{"compound": "BaSr3F8", "space_group": "Pm-3m", "system": "Tb on Sr's site, in the growth that favours it most", "method": "ML-r2SCAN with HSE06 band edges", "remark": "further charges may be stable", "defect formation energy E^f for a mid-gap Fermi level [eV]": -2.60}